Task: estimate the ML-r2SCAN + spin-orbit coupling result for Sm₂O₂(O₂) (Immm).
Answer: conduction spin splitting 0.0 meV